{"formula": "orthorhombic Sr₂Ag₄Ga₃", "sg": "Cmce, orthorhombic", "xc": "ML-r²SCAN", "sunlight absorbed by an opaque piece [%]": 27.6}